Machine-learning estimates, not calculations

1. cubic Mo₃Si(111)/trigonal TiS₂(0001) interface: ML-predicted r2SCAN+rVV10 (remark: this method failed a lab check: work of separation) work of interfacial separation 2.53 J/m^2
2. Cmmm BiTi8O7(010) on R-3m RbDyS2(10-14): ML-predicted r2SCAN+rVV10 (remark: this method failed a lab check: work of separation) work of interfacial separation 1.09 J/m^2
3. fcc Pd(110)/hexagonal Pd₂Ge(101̄0) interface: ML-predicted r2SCAN+rVV10 work of interfacial separation 3.43 J/m^2
4. monoclinic Nb₂O₅(001)/trigonal Li₂CeP₂(101̄1) interface: ML-predicted r2SCAN+rVV10 work of interfacial separation 0.56 J/m^2
5. tetragonal Nb₅Te₄(110)/cubic ZnS(110) interface: ML-predicted r2SCAN+rVV10 (remark: this method failed a lab check: work of separation) work of interfacial separation 0.42 J/m^2
6. cubic NbO(100)/rock-salt NdS(100) interface: ML-predicted r2SCAN+rVV10 work of interfacial separation 2.29 J/m^2
7. L12 ScRh₃(111)/cubic HoTl(110) interface: ML-predicted r2SCAN+rVV10 work of interfacial separation 3.26 J/m^2
8. hexagonal Ti(101̄1)/tetragonal Ta₃B₂(111) interface: ML-predicted r2SCAN+rVV10 work of interfacial separation 5.38 J/m^2
9. C15 LuIr₂(110)/MAX-phase Ti₂AlN(0001) interface: ML-predicted r2SCAN+rVV10 work of interfacial separation 5.28 J/m^2
10. tetragonal HfH₂(112)/cubic Ir(100) interface: ML-predicted r2SCAN+rVV10 work of interfacial separation 4.3 J/m^2
11. orthorhombic HfSi₂(001)/fcc Ag(111) interface: ML-predicted r2SCAN+rVV10 work of interfacial separation 2.08 J/m^2
12. bcc Ta(100)/TiSi₂(021) (Cmcm) interface: ML-predicted r2SCAN+rVV10 work of interfacial separation 4.28 J/m^2
13. Fm-3m Ag(100) on R-3m KErS2(0001): ML-predicted r2SCAN+rVV10 (remark: this method failed a lab check: work of separation) work of interfacial separation 0.31 J/m^2
14. tetragonal TaAs(103)/orthorhombic CaTiO₃(100) interface: ML-predicted r2SCAN+rVV10 (remark: this method failed a lab check: work of separation) work of interfacial separation 0.9 J/m^2
15. Co(0001) on top of GaN(101̄0) (wurtzite structure): ML-predicted r2SCAN+rVV10 (remark: this method failed its lab check) work of separation (WoS) 2.42 J/m^2
16. rock-salt GdSb(100)/monoclinic Ga₂S₃(010) interface: ML-predicted r2SCAN+rVV10 (remark: this method failed a lab check: work of separation) work of interfacial separation 0.81 J/m^2